Estimated by a model fitted to DFT

Within estimated r²SCAN+rVV10, P4/mmm MnPt(001) on Fm-3m Co(110) is found to have an interface separation energy of 4.45 J m⁻².